Output of a DFT surrogate (not simulated directly)

| Crystal | Space group | System | Method | Remark | Result |
|---|---|---|---|---|---|
| orthorhombic C<sub>5</sub>H<sub>4</sub>BrNO | Pna2<sub>1</sub>, orthorhombic | - | ML-HSE06 | - | estimated energy gap 4.15 eV |
| tetragonal MnFe<sub>4</sub>B<sub>2</sub>Sn | I4/mcm, tetragonal | neutral Mn vacancy (VMn), Mn-rich limit | ML-r²SCAN | - | formation energy E<sub>f</sub> 1.53 eV |
| monoclinic Mg<sub>8</sub>Pd<sub>2</sub>Zn(010) surface | Cm, monoclinic | - | ML-r²SCAN | - | surface energy 0.94 J/m² |
| SrPd2As2 | I4/mmm | (103) surface | ML-r2SCAN+rVV10 | - | vacuum work function 3.79 eV |
| ML GaTe on a Hf (10-10) electrode | - | - | ML-r2SCAN+rVV10 | - | unrelaxed W<sub>sep</sub> 3.92 J/m² |
| monoclinic NaCuTiSe<sub>3</sub> | P2<sub>1</sub>/m, monoclinic | - | ML-HSE06 | - | estimated energy gap 0.68 eV |
| orthorhombic Lu<sub>2</sub>GeO<sub>5</sub> | P2<sub>1</sub>2<sub>1</sub>2, orthorhombic | - | ML-r²SCAN | - | static dielectric constant κ 11.1 |
| Si<sub>1−x</sub>Ge<sub>x</sub> (x = 0.21875)/Si<sub>1−x</sub>Ge<sub>x</sub> (x = 0.15625) heterostructure, (001) orientation, at the in-plane lattice constant of Si | - | - | ML-HSE06 + SOC | this method failed a lab check | E<sub>v</sub>(Si<sub>0.78125</sub>Ge<sub>0.21875</sub>) - E<sub>v</sub>(Si<sub>0.84375</sub>Ge<sub>0.15625</sub>) 0.06 eV |